Estimates, from a fitted model

compound | ML-estimated incompressibility [GPa]
NiBaSbF (#129) 58
Be2Yb 68
Li2TeBr6 17
Sn6Co 66
Ti0.83Al0.17 110
In2Si2PbO8 110
Cr6Se 130
CuCdSb 69
AuZn2 110
Al2Mo2C (#194) 170
Nb3Ti2Y3Sr8O24 140
Nb3Y3Ba6K2O19 110
Os0.32Zn7.68Cu5 (I-43m) 130
Cs2BiAs2F15 14
K24Ge136 54
Cu6Fe6S11 74
SrCu(SiO3)2 80
GdGeO3 130
GeO 40
Mg0.24Mn0.76Cr2O4 200
NaCdCu2F7 58
Ir0.17Rh0.83 (#225) 280
Ga4MnPr8CaO21 140
Pd3Ag2Se 110